Learned estimates of DFT results for real and hypothetical materials

Q: What does ML-HSE give for Lu₈In₇AgS₂O₁₄ (P1, #1)?
A: The estimated band-gap energy is 0.78 eV.

Task: estimate the ML-HSE result for NaPb2LaCl8 (P2/m).
Answer: estimated band-gap energy 4.54 eV

Task: estimate the ML-HSE result for LiMg₂U₂AgS₈ (P2₁/m, #11).
Answer: estimated band-gap energy 1.40 eV

Task: estimate the ML-HSE result for C₁₅H₉IClN₂O₃Tc (P1̄, #2).
Answer: estimated band-gap energy 2.92 eV

Task: estimate the ML-HSE result for SrLaNiIrO₆ (Pc, #7).
Answer: estimated band-gap energy 1.36 eV

Q: What does ML-HSE give for Co₃GeF₈ (C222, #21)?
A: The estimated band-gap energy is 4.10 eV.

Q: What does ML-DD-RSH-CAM with spin-orbit coupling give for MgZn₂Se₃ (Cc, #9)?
A: The estimated band-gap energy is 3.36 eV.

Task: estimate the ML-HSE result for Ra2CdPoO6 (Fm-3m).
Answer: estimated band-gap energy 0.74 eV

Q: What does ML-HSE give for TlInSiF₆ (P3m1, #156)?
A: The estimated band-gap energy is 4.72 eV.

Q: What does ML-HSE give for C9H8NiBi4O3 (P-1)?
A: The estimated band-gap energy is 1.44 eV.

Q: What does ML-DD-r2SCANH give for CsGdHF₅ (I4/mcm, #140)?
A: The estimated band-gap energy is 11.26 eV.

Task: estimate the ML-HSE result for TlLiI2 (I4/mcm).
Answer: estimated band-gap energy 2.99 eV